Estimated by a model fitted to DFT

1. 2H-MoS2, carbon interstitial beside iodine at a sulfur site: ML-predicted HSE06 binding energy (attraction positive) for I_S(+1) + C_i(+1) → I_S–C_i(+2) -0.49 eV
2. β-Si3N4, complex of Mg at a site normally held by Si and interstitial K at nearest-neighbour separation: surrogate HSE06 Fermi-level-dependent binding energy at the valence band's top 0.84 eV
3. alpha-Al2O3 (R-3c), first-neighbour pair formed by O occupying one Al site and the Sn_Al substitutional defect: surrogate HSE06 charge-conserving binding energy for O_Al(-3) + Sn_Al(-1) → O_Al–Sn_Al(-4) 1.47 eV
4. 2H-WSe2, interstitial H next to interstitial O: ML-estimated HSE06 (remark: shallow levels aren't counted) thermodynamic charge transition level (+1/-1) from the valence band 0.72 eV
5. β-Ga2O3, Si occupying one O site in the first coordination shell of Li substituting for Ga: ML-HSE06 (remark: shallow levels aren't counted) 0/-2 thermodynamic level (from VBM) 3.66 eV
6. 4H-SiC, Mo occupying one C site as a nearest neighbour of substitutional Cl on the C site: ML-predicted HSE06 (remark: shallow levels aren't counted) transition level above valence band (+5/+4) 0.54 eV
7. monoclinic ZrO2, Ba on Zr's site next to Lu on Zr's site: ML-HSE06 complex binding energy, Ba_Zr(0) + Lu_Zr(-1) → Ba_Zr–Lu_Zr(-1) 0.36 eV
8. bixbyite In2O3, S on O's site next to interstitial F: estimated HSE06 binding energy with pair and constituents neutral 0.91 eV
9. Si2N2O (Cmc21), interstitial H in the first coordination shell of Cu at an interstitial site: estimated HSE06 (remark: shallow levels aren't counted) 0/-2 level, VBM-referenced 5.74 eV
10. MgO (Fm-3m), Cl_O with a neighbouring V_O [+3], rock-salt: estimated HSE06 diffusion barrier 2.22 eV
11. Hf0.5Zr0.5O2 in hafnia's polar orthorhombic form, with Hf and Zr in alternate (001) planes, Ba_Zr-Li_Zr pair: ML-HSE06 binding energy (positive if they attract) (Fermi level at the host's own trapped hole's level) 1.17 eV
12. ZnTe, Y on Zn moving with a neighbouring V_Zn [-1], zinc-blende: ML-estimated r2SCAN migration barrier 1.47 eV